Within ML-r²SCAN+U and HSE06, PrLaGeO5 (space group P-1) is found to have a total IR intensity of 6219 km/mol.

Zn₃Cd₂In₁₀Te₂₀ (zinc cadmium indium telluride) (space group Pna2₁) was studied in ML-r²SCAN with spin–orbit coupling, where its SOC-corrected r2SCAN band gap equals 0.9 eV.